## Ru3Al2Sc4 in P3
ML-r²SCAN results
energy gain of the FM state over the most stable alternative spin configuration: 1 meV per magnetic atom